Surrogate-model predictions

Calculations on the Cl_{C}-Mg_{C} complex in 4H-SiC with ML-hybrid DFT (HSE06) yield a binding energy (positive if they attract) (Fermi level at mid-gap) of 2.53 eV.